Estimates for ideal, clean interfaces

With ML-estimated r2SCAN+rVV10, we obtain for Fm3̄m ZrN(100) on a Pnma Sr₂Ge(010) substrate (remark: this method failed a lab check: work of separation) an ideal work of separation (W_sep) of 1.1 J m⁻².
With ML-estimated r2SCAN+rVV10, we obtain for Pm3̄m HoRh(110) on a Pm3̄m NiAl(111) substrate an ideal work of separation (W_sep) of 3.31 J m⁻².
Calculations on Pm3̄m YPd₃(111) on a R3̄m PdCoO₂(0001) substrate with ML-estimated r2SCAN+rVV10 yield an ideal work of separation (W_sep) of 4.27 J m⁻².
Calculations on I4₁/amd YSi₂(001) on a Pm3̄m Fe₄N(110) substrate with ML-estimated r2SCAN+rVV10 yield an ideal work of separation (W_sep) of 3.73 J m⁻².
Calculations on Fm3̄m Ir(100) on a Pm3̄m Ba₃SnO(100) substrate with ML-estimated r2SCAN+rVV10 yield an ideal work of separation (W_sep) of 3.06 J m⁻².
With ML-estimated r2SCAN+rVV10, we obtain for Pm-3n Cr3Si(110) on I4/mcm Zr2Si(001) an ideal work of separation (W_sep) of 4.56 J m⁻².
Calculations on Fm3̄m LiBr(110) on a R3̄m CdCl₂(0001) substrate with ML-estimated r2SCAN+rVV10 yield an ideal work of separation (W_sep) of 0.16 J m⁻².
Calculations on P6̄m2 WC(112̄0) on a Pmmn RuB₂(100) substrate with ML-estimated r2SCAN+rVV10 yield an ideal work of separation (W_sep) of 4.07 J m⁻².
With ML-estimated r2SCAN+rVV10, we obtain for Sb(0001) on corundum-type Al₂O₃(112̄0) (remark: this method failed a lab check: a work of adhesion's change between two substrates) a separation work of 0.33 J m⁻².
With ML-estimated r2SCAN+rVV10, we obtain for Nb(110) on ZnO(10−10) (wurtzite structure) (remark: this method failed a lab check: a work of adhesion's change between two substrates) a separation work of 2.57 J m⁻².
With ML-estimated r2SCAN+rVV10, we obtain for P2₁/c TaON(111̄) on a P3̄m1 SnS₂(0001) substrate an ideal work of separation (W_sep) of 0.31 J m⁻².
Calculations on Pm3̄m K₃OI(100) on a P4/nmm TmOI(001) substrate with ML-estimated r2SCAN+rVV10 yield an ideal work of separation (W_sep) of 0.5 J m⁻².
Calculations on P3̄m1 Sb₂Te(0001) on a Cmcm SrSn(010) substrate with ML-estimated r2SCAN+rVV10 yield an ideal work of separation (W_sep) of 0.75 J m⁻².
With ML-estimated r2SCAN+rVV10, we obtain for Cmcm YSi(010) on a F4̄3m GaP(111)B substrate (remark: this method failed a lab check: work of separation) an ideal work of separation (W_sep) of 1.99 J m⁻².
Calculations on P4/nmm Ta₂Se(001) on a C2/m Sc₂Si₂O₇(110) substrate with ML-estimated r2SCAN+rVV10 (remark: this method failed a lab check: work of separation) yield an ideal work of separation (W_sep) of 0.39 J m⁻².
With ML-estimated r2SCAN+rVV10, we obtain for Fm3̄m NiSi₂(110) on a P3̄1m Ta₂N(0001) substrate an ideal work of separation (W_sep) of 4.4 J m⁻².
Calculations on C2/m Pt3Si(110) on Fd-3m Ge(100) with ML-estimated r2SCAN+rVV10 (remark: this method failed a lab check: work of separation) yield an ideal work of separation (W_sep) of 2.54 J m⁻².
Calculations on Ia-3d Y3Al5O12(100) on Pnnm FeP2(101) with ML-estimated r2SCAN+rVV10 yield an ideal work of separation (W_sep) of 1.08 J m⁻².
Calculations on P3̄m1 PtTe₂(0001) on a P3̄m1 CaMg₂Bi₂(0001) substrate with ML-estimated r2SCAN+rVV10 (remark: this method failed a lab check: work of separation) yield an ideal work of separation (W_sep) of 0.53 J m⁻².
Calculations on P63/mmc BaNiO3(10-10) on Pnma CaTiO3(001) with ML-estimated r2SCAN+rVV10 yield an ideal work of separation (W_sep) of 0.7 J m⁻².
Calculations on P4₂/mnm MgTa₂O₆(101) on an I4₁/a BaAu₂O₄(110) substrate with ML-estimated r2SCAN+rVV10 yield an ideal work of separation (W_sep) of 0.92 J m⁻².
Calculations on Fm3̄m Th(100) on a P6₂22 NbSi₂(0001) substrate with ML-estimated r2SCAN+rVV10 yield an ideal work of separation (W_sep) of 3.04 J m⁻².
With ML-estimated r2SCAN+rVV10, we obtain for P6̄m2 MoP(101̄1) on a P6₃/mmc AuSn(0001) substrate an ideal work of separation (W_sep) of 2.34 J m⁻².
Calculations on Fm3̄m NdTe(100) on a P2₁3 CoSi(111) substrate with ML-estimated r2SCAN+rVV10 yield an ideal work of separation (W_sep) of 2.34 J m⁻².